Estimates, from a fitted model

ML-estimated Debye temperature θ_D [kelvins]
V₀.₄₈Nb₀.₅₂, 300
EuSnHgSe₄, 161
Pr2Fe2Cu3Mo2O15, 347
Au0.9Sn0.1, 138
K₂Ni₃As₃, 217
HfAsSe, 311
LiPt₄Ge₁₂, 218
Co1.25Ge0.2Si0.8, 516
Ca₂RhIn₈, 216
Mg4Cu, 374
In₀.₀₃Mn₂.₉₇Si₂Te₆, 159
LaAg₀.₄₃Au₀.₅₇Sb₂, 234
YbS₃, 252
Nb₃Hf₇ (I4̄3m, cubic), 150
TeF₃.₆₈H₀.₃₂, 198
Lu₀.₂Sc₀.₈MnSi, 444